All values below are estimates from a machine-learned model of what the named method would give, not calculations or measurements. Some random noise has been added.

The short answer is that the surrogate HSE06 interstitial detachment energy (cost of moving the added interstitial far from the cluster, all species neutral) for Si containing interstitial Ti attached to the Te4V complex is 0.25 eV.
Note that the surrogate HSE06 neutral complex binding energy for a complex of Cu substituting for B and an empty N lattice site at nearest-neighbour separation in cubic BN is 6.3 eV.
The short answer is that the surrogate HSE06 neutral-interstitial binding energy for the defect in Si (Fd-3m) made by adding a single C interstitial to a vacancy whose nearest neighbours include three Mg is 2.73 eV.
Property: binding energy; system: the Zn_Ga substitutional defect immediately neighbouring substitutional Sc on the Ga site in wurtzite GaN (remark: all defects neutral); surrogate HSE06 value: 0.6 eV.
For a system consisting of Ba occupying one B site and a single Al interstitial side by side in cubic BN, the surrogate HSE06 binding energy (cost of moving the two defects far apart, all species neutral) is 4.3 eV.
Q: What is the surrogate HSE06 binding energy for a pair of adjacent defects in In0.5Ga0.5As, with In and Ga in alternate (001) planes (the real alloy is mostly random) comprising Mo occupying one In site and Ti substituting for In (remark: all defects neutral)? A: about 0.4 eV.
Estimated pair binding energy (neutral charge states, negative if unbound) for N occupying one Si site next to In on the Ge sublattice in SiGe (F-43m) (surrogate HSE06): about 1.88 eV.
